Estimates for ideal, clean interfaces

{"formula": "tetragonal Ni3P(110)/cubic PtAl(110) junction", "xc": "ML-predicted r²SCAN+rVV10", "work per unit area to separate the interface into two free surfaces [J m-2]": 2.6}
{"formula": "R-3m Bi4Se3(0001) on Ama2 Sr2GeSe4(100)", "xc": "ML-predicted r²SCAN+rVV10", "remark": "this method failed a lab check: work of separation", "work per unit area to separate the interface into two free surfaces [J m-2]": 0.3}
{"formula": "hexagonal Zr(10-11)/hexagonal MoC(11-20) junction", "xc": "ML-predicted r²SCAN+rVV10", "work per unit area to separate the interface into two free surfaces [J m-2]": 4.5}
{"formula": "cubic InP(110)/orthorhombic Rh2S3(001) junction", "xc": "ML-predicted r²SCAN+rVV10", "work per unit area to separate the interface into two free surfaces [J m-2]": 1.5}
{"formula": "Co(0001)/SiO2(100) (rutile structure)", "xc": "ML-predicted r²SCAN+rVV10", "remark": "this method failed a lab check: a work of adhesion's change between two substrates", "reversible work per unit area to separate the interface into two free surfaces [J m-2]": 0.6}
{"formula": "hexagonal LaBr3(10-10)/rhombohedral CsICl2(12-32) junction", "xc": "ML-predicted r²SCAN+rVV10", "work per unit area to separate the interface into two free surfaces [J m-2]": 0.2}
{"formula": "rhombohedral Y6WO12(01-12)/cubic Li2AgSb(110) junction", "xc": "ML-predicted r²SCAN+rVV10", "work per unit area to separate the interface into two free surfaces [J m-2]": 1.1}
{"formula": "P-4m2 AlInP2(112) [zincblende (110)] on P213 ZrOS(110)", "xc": "ML-predicted r²SCAN+rVV10", "work per unit area to separate the interface into two free surfaces [J m-2]": 1.5}